These calculated values have been blurred a little, so none is exact.

According to approximate r²SCAN+rVV10 with HSE06 band edges, the conduction band discontinuity ΔEc (positive if higher in the top layer) for MgI2/CaFI bilayer equals -1.13 eV.
Using approximate r²SCAN+rVV10 with HSE06 band edges, we find that the conduction band discontinuity ΔEc (positive if higher in the top layer) for HfNBr/MoTe2 bilayer is about -0.2 eV.
The approximate r²SCAN+rVV10 with HSE06 band edges value of the conduction band discontinuity ΔEc (positive if higher in the top layer) for phosphorene/BiI3 bilayer is about 0.7 eV.
With approximate r²SCAN+rVV10 with HSE06 band edges, the conduction band discontinuity ΔEc (positive if higher in the top layer) for WTeSe/PtSSe bilayer is about 0.3 eV.
Within the approximate r²SCAN+rVV10 with HSE06 band edges approximation, the conduction band discontinuity ΔEc (positive if higher in the top layer) for PbBi2Te4/GaTe bilayer takes the value about -1.7 eV.
When MoxW1−xTe2 (x = 0.25)/MoSe2 bilayer is treated with approximate r²SCAN+rVV10 with HSE06 band edges, the conduction band discontinuity ΔEc (positive if higher in the top layer) is about 0.18 eV.
